{"compound": "IrO50Pt14Zn14", "space_group": "C2/m", "method": "ML-r2SCAN", "ω_p [eV]": 0.6}
{"compound": "GaRh4Sc3", "space_group": "Imm2", "method": "ML-r2SCAN", "E_form [eV/atom]": -1.0}